ML-r2SCAN gives BeSe (space group F-43m) a largest longitudinal piezoelectric modulus d of 2.4 pC/N.

ML-r2SCAN predicts that GaNiAs2 (space group P4/nmm) has an absorptive part of the interband relative permittivity at 0.75 eV of 59.

ML-r2SCAN predicts that LaZr4N6 (100) (space group Cmcm) has a tensile surface stress τ averaged over in-plane directions of 0.39 N/m.

ML-r2SCAN predicts that MgMn10HgSe12 (space group R3c) has a F_vib(1000 K) of -450 meV/atom.

ML-r2SCAN gives Li3NbTePo3 (space group R3m) a polaron-renormalized electron effective mass of 1.26 mₑ.

ML-r2SCAN gives NiInIO6 (space group P4_2nm) a F_vib(1000 K) of -197 meV/atom.

ML-r2SCAN+rVV10 predicts that AlSbSe3 (space group Cmc2_1) has a predicted minimum direct band gap with spin-orbit coupling of 1.65 eV.

ML-r2SCAN+U and HSE06 predicts that Ba3CuNb2O9 (space group P-3m1) has a ν of the strongest IR band of 188 cm⁻¹.